Output of a DFT surrogate for real and hypothetical materials (not calculations)

Crystal & Symmetry & System & Theory & Migration barrier [eV] \\
\hline
SnTe & Pnma & Sn migration by the interstitial mechanism, charge: 2, path: the easiest & ML-r2SCAN+rVV10 on a learned potential's paths & 0.16 \\
Cu$_3$HfBa$_8$O$_{13}$ & Cmmm & O vacancy (V$_\text{O}$) diffusion, ion charge: -2, path: the easiest & ML-r2SCAN on a learned potential's paths & 0.93 \\
In2EuP2 & P6_3/mmc & In interstitial migration, path: the easiest & ML-r2SCAN+rVV10 on a learned potential's paths & 0.37 \\
Sn$_2$MnO$_4$ & P4$_2$/mbc & Mn vacancy (V$_\text{Mn}$) diffusion, ion charge: 2, path: the easiest & ML-r2SCAN on a learned potential's paths & 1.08 \\
La7ScO12 & Cm & La migration by the vacancy mechanism, charge: 3, path: the easiest & ML-r2SCAN on a learned potential's paths & 2.07 \\
PdSrAs & P-6m2 & Sr vacancy (V$_\text{Sr}$) diffusion, path: the easiest & ML-r2SCAN+rVV10 on a learned potential's paths & 1.66 \\
ordered Fe$_3$Sn$_{0.5}$Ge$_{0.5}$ & P4/mmm & diffusion of interstitial Sn, path: the easiest & ML-r2SCAN on a learned potential's paths & 0.42 \\
Sn$_4$Na$_2$O$_9$ & P-3c1 & Na vacancy (V$_\text{Na}$) diffusion, ion charge: 3, path: the easiest & ML-r2SCAN on a learned potential's paths & 1.33 \\
Nd$_2$BaO$_4$ & Pnma & diffusion of interstitial O, ion charge: 1, path: the easiest & ML-r2SCAN on a learned potential's paths & 0.76 \\
La2Ge & P-62m & Ge migration by the interstitial mechanism, path: the easiest & ML-r2SCAN on a learned potential's paths & 0.74 \\
Mo$_3$LiKO$_{10}$ & Pnma & diffusion of interstitial Li, ion charge: 1, path: the easiest & ML-HSE06 on a learned potential's paths & 0.51 \\
arsenic dioxide & P2$_1$/c & O vacancy (V$_\text{O}$) diffusion, ion charge: -2, path: the easiest & ML-r2SCAN+U on a learned potential's paths & 0.71 \\
Ga$_5$As$_6$ & C2/m & diffusion of interstitial As, path: the easiest & ML-r2SCAN+rVV10 on a learned potential's paths & 0.52 \\
PdZnSe$_2$ & P2$_1$ & diffusion of interstitial Zn, ion charge: 1, path: the easiest & ML-HSE06 on a learned potential's paths & 0.48 \\
Lu2Te2S & R-3m & S migration by the vacancy mechanism, charge: -2, path: the easiest & ML-r2SCAN+rVV10 on a learned potential's paths & 2.06 \\
Sn$_2$AgYS$_4$ & P2/m & Sn vacancy (V$_\text{Sn}$) diffusion, ion charge: 2, path: the easiest & ML-r2SCAN+rVV10 on a learned potential's paths & 1.10 \\
Bi$_5$VZr$_{10}$ & I422 & diffusion of interstitial vanadium, path: the easiest & ML-r2SCAN on a learned potential's paths & 0.74 \\
strontium dioxide & I4/mmm & Sr vacancy (V$_\text{Sr}$) diffusion, ion charge: 2, path: the easiest & ML-HSE06 on a learned potential's paths & 1.17 \\
La$_7$Rh$_5$ & I4mm & diffusion of interstitial La, path: the easiest & ML-r2SCAN on a learned potential's paths & 0.50 \\
YbInSi$_2$Ir$_2$Pd$_5$ & I4/mmm & Yb vacancy (V$_\text{Yb}$) diffusion, path: the easiest & ML-r2SCAN on a learned potential's paths & 2.67 \\
TaSbO4 & Pnna & Sb migration by the vacancy mechanism, charge: 3, path: the easiest & ML-r2SCAN on a learned potential's paths & 1.81 \\
WZnLa$_2$O$_6$ & P2$_1$/c & O vacancy (V$_\text{O}$) diffusion, ion charge: -2, path: the easiest & ML-r2SCAN on a learned potential's paths & 0.92 \\
Ti$_6$Sr$_2$O$_{13}$ & C2/m & Sr vacancy (V$_\text{Sr}$) diffusion, ion charge: 2, path: the easiest & ML-HSE06 on a learned potential's paths & 2.43 \\
ThVN3 & R3c & N migration by the vacancy mechanism, charge: -3, path: the easiest & ML-r2SCAN on a learned potential's paths & 0.79 \\